Rough figures, taken from calculations and perturbed at random.

For reference, the approximate PBE0 binding energy of the complex (Va_Hf[-4] + H_i[-1] → (Va_Hf-H_i)[-5], positive means attraction) for hydrogen in an interstitial position next to a vacant hafnium site in zircon-type HfSiO4 (remark: v_Hf–H_i(-5) may not be converged; v_Hf(-4) may not be converged) is -1.15 eV.
In approximate PBE0, the binding energy of the complex (Va_O[-1] + Va_O[-1] → (Va_O-Va_O)[-2], positive means attraction) associated with an oxygen divacancy in HfZrO4 (Pc, an ordered alloy) is 0.4 eV.
For the binding energy of the complex (F_N[+2] + In_Ga[0] → (F_N-In_Ga)[+2], positive means attraction) of an indium dopant on a gallium site next to a fluorine dopant on a nitrogen site in hexagonal GaN, approximate r2SCAN yields 0.62 eV.
The approximate HSE06 value of the binding energy of the complex (Al_Zn[+1] + N_Te[-1] → (Al_Zn-N_Te)[0], positive means attraction) for Al on Zn's site next to N on Te's site in ZnTe (F-43m) is 0.79 eV.
Applied to a vacant oxygen site next to a strontium dopant on a hafnium site in baddeleyite-type HfO2, approximate HSE06 gives the binding energy of the complex (Sr_Hf[-2] + Va_O[+1] → (Sr_Hf-Va_O)[-1], positive means attraction) as 1.21 eV.
Going by approximate HSE06, the binding energy of the complex (Fermi level at the valence band maximum, positive means attraction) for a silicon dopant on an aluminum site next to a nitrogen dopant on an oxygen site in theta-Al2O3 (C2/m) should be about -1.5 eV.
Approximate HSE06 predicts the binding energy of the complex (Li_Ga[-2] + Li_Ga[-2] → (Li_Ga-Li_Ga)[-4], positive means attraction) for a lithium dopant on a gallium site next to a lithium dopant on a gallium site in wurtzite GaN (P63mc) (remark: Li_Ga–Li_Ga(-4) may not be converged) to be about -1.6 eV.
Within the approximate HSE06 approximation, the binding energy of the complex (Fermi level at the host's own trapped hole's level, positive means attraction) for a gallium dopant on a zirconium site next to a carbon dopant on an oxygen site in monoclinic ZrO2 (remark: the host may rearrange around C_O–Ga_Zr(+5); C_O–Ga_Zr(+5) may not be converged; C_O(+6) may not be converged; the host may rearrange around Ga_Zr(+2)) takes the value about 1.27 eV.
The approximate HSE06 result for the binding energy of the complex (C_Ga[+1] + N_i[+1] → (C_Ga-N_i)[+2], positive means attraction) of C on Ga's site next to interstitial N in wurtzite GaN (P63mc) is 1.47 eV.
Approximate HSE06 predicts the binding energy of the complex (Fermi level at the valence band maximum, positive means attraction) for C on S's site next to a vacancy of Mo in 2H-MoS2 (P63/mmc) (remark: C_S–v_Mo can rearrange into a lower defect) to be 2.80 eV.
Note on substitutional platinum next to substitutional carbon in diamond cubic Si (Fd-3m): binding energy of the complex (C_Si[0] + Pt_Si[-1] → (C_Si-Pt_Si)[-1], positive means attraction) with approximate r2SCAN is 0.53 eV.
Evaluating the binding energy of the complex (Ga_As[0] + Zn_Ga[-1] → (Ga_As-Zn_Ga)[-1], positive means attraction) for Ga on As's site next to Zn on Ga's site in zinc-blende GaAs (F-43m) with approximate HSE06 gives 0.39 eV.
If approximate HSE06 is used for a silicon dopant on a gallium site next to a beryllium dopant on a gallium site in CuAu-type InGaAs2 (an ordered alloy) (remark: Be_Ga–Si_Ga(0) can rearrange into a lower defect), the resulting binding energy of the complex (Fermi level at the conduction band minimum, positive means attraction) is -0.3 eV.
For a sulfur dopant on an oxygen site next to a nitrogen dopant on an oxygen site in zincite (ZnO) (remark: N_O–S_O can rearrange into a lower defect), the approximate HSE06 binding energy of the complex (N_O[+2] + S_O[0] → (N_O-S_O)[+2], positive means attraction) is about 0.92 eV.
Method: approximate HSE06; property: binding energy of the complex (C_Si[0] + N_i[-1] → (C_Si-N_i)[-1], positive means attraction); structure: C on Si's site next to interstitial N in 4H-SiC (P63mc) (remark: C_Si–N_i(-1) can rearrange into a lower defect; C_Si–N_i can rearrange into a lower defect; N_i can rearrange into a lower defect); value: 1.56 eV.
[approximate HSE06] The binding energy of the complex (S_As[+1] + Va_As[-1] → (S_As-Va_As)[0], positive means attraction) for a vacant arsenic site next to a sulfur dopant on an arsenic site in zinc-blende GaAs (remark: the host may rearrange around S_As–v_As(0); S_As–v_As can rearrange into a lower defect; v_As can rearrange into a lower defect) is about 0.3 eV.
The approximate HSE06 number for the binding energy of the complex (Fermi level in the middle of the gap, positive means attraction) of hydrogen in an interstitial position next to a fluorine dopant on an oxygen site in cassiterite (SnO2) is about 0.10 eV.
In this work, the binding energy of the complex (Zn_Ga[-1] + Va_N[+3] → (Zn_Ga-Va_N)[+2], positive means attraction) for a vacant nitrogen site next to a zinc dopant on a gallium site in wurtzite GaN at the approximate r2SCAN level is about 1.78 eV.
